In place of calculations or measurements, all entries below give a machine-learned model's estimate of what the named method would yield. Some random noise has been added.

Estimated r2SCAN segregation energy (negative when the best interface site is more stable than a site inside the semiconductor) for one S atom in place of a host Si atom in the interfacial region of SrGe/Si (110) (remark: an idealized interface): -3.25 eV.
The table lists the estimated HSE06 pairing energy (positive = bound) for neutral pair from neutral constituents for Se on the O site complexed with P on the O site (SeO–PO) in quartz (SiO2) (#154) as 0.6 eV.
Applied to a single Zn interstitial located at the Si (110)/ZrVSi boundary (remark: an idealized interface), estimated r2SCAN gives the bulk-to-interface transfer energy (dopant energy at the best interface site minus that in the semiconductor) as -1.61 eV.
For Bi (0001) bonded to VC (001) with H at 0.67 monolayer coverage in between (remark: this method has passed no lab check, and failed one on pairs that react), the separation energy per unit area (after relaxation, impurity kept on the side that minimizes the energy) at the estimated r2SCAN+rVV10 level of theory is 0.5 J m-2.
When hafnium at a substitutional site paired with rhenium at a substitutional site in diamond-cubic Ge (Fd3̄m) is treated with estimated HSE06, the complex binding energy (neutral defects, isolated defects minus complex) is 1.4 eV.
Note on the AgMg (110)-on-MoB₂ (101̄4) interface carrying B at an areal density of 2.1 nm^-2 (remark: not checked against measurements): work of separation (relaxed separated slabs minus the joined interface, per unit area, with the impurity on its preferred side) with estimated r2SCAN is 2.1 J m-2.
For reference, the estimated HSE06 trapping energy (energy released when the neutral cluster binds one more neutral interstitial) for the complex formed when one O atom in an interstitial position joins a vacancy whose nearest neighbours include four Sb in diamond-cubic Ge (Fd-3m) is 0.5 eV.
What does estimated HSE06 give for the total binding energy (energy released on assembling the neutral cluster from isolated neutral defects) of a single B2NV defect in Ge? 1.93 eV.
System: an extra O atom between lattice sites held at a vacant site bordered by three Sb in substitutional positions in diamond cubic silicon (No. 227); functional: estimated HSE06; interstitial trapping energy (energy before capture minus energy after, neutral charge states throughout): about 1.5 eV.
The short answer is that the estimated HSE06 binding energy Eb (positive = bound) for neutral defects for Ca on Ge's site next to Fe on Si's site in zinc-blende SiGe (F-43m, an ordered alloy) is about 1.7 eV.
If you need the interstitial trapping energy for the defect in diamond cubic Si (Fd-3m) made by adding the Ti interstitial to the C3V complex (remark: all defects neutral), estimated HSE06 gives about 4.3 eV.
